Crystal & Space group & Case & Theory & Remark & Result \\
\hline
NaCaRhH6 & F-43m, cubic & - & ML-DFT (r2SCAN) & - & hole mass 15 m_e \\
Cr(110) on a ZnO(11−20) substrate & - & - & ML-r²SCAN+rVV10 with HSE06 band edges & - & electron barrier -0.3 eV \\
In0.9375Ga0.0625As0.9375Sb0.0625/GaP0.125Sb0.875 heterostructure (substrate: InAs(001)) & - & - & ML-HSE06 with spin–orbit coupling & this method failed a lab check & electron barrier from the first layer into the second 0.8 eV \\
Tl2PaSnSe4 & P2/m, monoclinic & - & ML-r²SCAN+rVV10 & - & bulk modulus 42 GPa \\
Pd8Si2Sc & C2/m, monoclinic & (601) facet & ML-DFT (r2SCAN) & - & adsorption energy of H by r2SCAN -0.5 eV \\
KLi3SiS4 & P-1, triclinic & (011) facet & ML-DFT (r2SCAN) & - & ionization potential 4.9 eV \\
As2P4WO12 & R-3, rhombohedral & - & ML-DFT (r2SCAN) & without LO-TO splitting & highest zone-center phonon 1233 cm-1 \\
barium neodymium niobate (Ba2NdNbO6) & Fm-3m, cubic & - & ML-hybrid DFT (HSE06) & 4f levels left out & predicted band gap 4.5 eV \\
Cs4Y3InS8 & R-3m, rhombohedral & - & ML-r²SCAN+rVV10 & - & electron effective mass 0.4 m_e \\
CuZn(110) on a V2C(111) substrate & - & - & ML-r²SCAN+rVV10 & this method failed a lab check & work of separation 3.0 J/m² \\
Zn5Ta4O15 & P-3m1, trigonal & (10-10) facet, from the bulk band edges & ML-hybrid DFT (HSE06) & - & ionization potential 7.9 eV \\
PtNbCo2 & Fm-3m & (331) surface & ML-DFT (r2SCAN) & - & work function 4.5 eV \\
As63WN64 & Fmmm, orthorhombic & - & ML-DFT (r2SCAN) & - & formation energy 0.3 eV/atom \\
Pd(Bi) alloy at 650 K & - & - & ML-DFT (r2SCAN) & - & free energy of segregation to grain boundaries -0.4 eV \\
amorphous tin-aluminum-selenium (44 at.% Sn, 19 at.% Al and 37 at.% Se) & - & - & ML-r²SCAN+rVV10 & a learned potential made the glass & density 5.0 g/cm³ \\
triclinic HfZrO4(001) [baddeleyite (001)]/cubic BP(110) & - & - & ML-r²SCAN+rVV10 with HSE06 band edges & - & valence offset (film less substrate) -3.3 eV \\
ScGaN2 & Pmc21, orthorhombic & - & ML-DFT (r2SCAN) & without LO-TO splitting & highest zone-center phonon 685 cm-1 \\
PtGa8In2 & Immm, orthorhombic & - & ML-hybrid DFT (HSE06) & - & predicted band gap 0.0 eV \\
CsLiPbCl6 & P312, trigonal & - & ML-r²SCAN+rVV10 & - & electron effective mass 1.7 m_e \\
crystalline Mo3AlC4 in contact with SiO2 & - & - & ML-DFT (r2SCAN) & a learned potential made the glass; this method failed a lab check & effective work function 4.0 eV \\
LaNi2PtAl4 & Immm, orthorhombic & (103) facet & ML-RPBE & - & adsorption energy of N by RPBE -1.0 eV \\
EuAu2Al2 & P4/nmm, tetragonal & - & ML-DFT (r2SCAN) & - & plasma frequency 4.1 eV \\
LaGa0.75Sc0.25O3/BaSn0.25Ti0.75O3 on SrTiO3(001) & - & - & an ML model of a dielectric-dependent hybrid with spin–orbit coupling & this method failed a lab check & electron barrier from the first layer into the second -3.0 eV \\
1L-BiOI in contact with Au(110) & - & - & ML-r²SCAN+rVV10 with HSE06 band edges & this method failed a lab check & electron barrier -0.4 eV \\